Estimated by a model fitted to DFT

compound, symmetry, system, functional, remark, result
wurtzite GaN, P63mc, F atom occupying a N site next to a Nb_Ga substitution, estimated HSE06, -, binding energy (attraction positive) for F_N(+2) + Nb_Ga(0) → F_N–Nb_Ga(+2) 0.51 eV
θ-Al2O3, C2/m, V_Al vacancy paired with the aluminum vacancy, estimated HSE06, -, binding energy of the neutral pair 1.12 eV
HfO2, Pca21, Be_i-Ni_i complex, ML-HSE06, shallow levels aren't counted, transition level above valence band (+2/0) 4.24 eV
monoclinic ZrO2, -, zinc substituting for zirconium beside a barium atom occupying a zirconium site, surrogate HSE06, shallow levels aren't counted, thermodynamic 0/-2 level above the valence band 1.23 eV